ML estimates for real and hypothetical materials:

1. Sc3Zr2N4 (02-27) (space group #164): ML-GGA-PBEsol surface energy σ 1.54 J m-2
2. CsZrPS4 (space group #19): ML-r²SCAN bulk modulus B 17.0 GPa
3. nickel disilicide (110) on InGaO3 (0001): ML-r2SCAN+rVV10 with HSE06 band edges (remark: this method failed a lab check) φBn -0.30 eV
4. copper (111) on silver copper sulfide (001): ML-r2SCAN+rVV10 with HSE06 band edges (remark: this method failed a lab check) φBn 0.71 eV